Output of a DFT surrogate for known or invented materials:

Zn₄H₁₄HgCl₄N₂ in P2₁/c, No. 14 by ML-r²SCAN+rVV10 shifted to the HSE06 gap => E_onset (direct absorption, α = 10/μm) 5.01 eV
LiZnPdF6 in P42nm by ML-r²SCAN+U shifted to the HSE06 gap => E_onset (direct absorption, α = 10/μm) 3.58 eV
ordered Sr₀.₇₅Ba₀.₂₅Br₂ in R-3m, No. 166 by ML-r²SCAN+rVV10 shifted to the HSE06 gap => E_onset (direct absorption, α = 10/μm) 6.35 eV
BaZn(CN₂)₂ in Pbca, No. 61 by ML-r²SCAN+rVV10 shifted to the HSE06 gap => E_onset (direct absorption, α = 10/μm) 5.63 eV
C₈H₆ClF₃Br₂O₄ in P-1, No. 2 by ML-r²SCAN+rVV10 shifted to the HSE06 gap => E_onset (direct absorption, α = 10/μm) 4.97 eV
PrBi₂O₄Br in P4/mmm, No. 123 by ML-r²SCAN shifted to the HSE06 gap => E_onset (direct absorption, α = 10/μm) 3.97 eV
Cs7Yb4Cd4BiAs8 in P-4m2 by ML-r²SCAN+rVV10 shifted to the HSE06 gap => E_onset (direct absorption, α = 10/μm) 1.73 eV
HoTl₂MoBrO₆ in P4/mmm, No. 123 by ML-r²SCAN shifted to the HSE06 gap => E_onset (direct absorption, α = 10/μm) 3.62 eV
BeZn3Ag2SnTe5S2 in P-1 by ML-r²SCAN+rVV10 shifted to the HSE06 gap => E_onset (direct absorption, α = 10/μm) 2.09 eV
Rb₂NiCo(CN)₆ in Fm-3m, No. 225 by ML-r²SCAN shifted to the HSE06 gap => E_onset (direct absorption, α = 10/μm) 5.44 eV
aragonite-type SmBO₃ by ML-r²SCAN shifted to the HSE06 gap => E_onset (direct absorption, α = 10/μm) 7.21 eV
BaYAuSe3 in P21/m by ML-r²SCAN+rVV10 shifted to the HSE06 gap => E_onset (direct absorption, α = 10/μm) 2.89 eV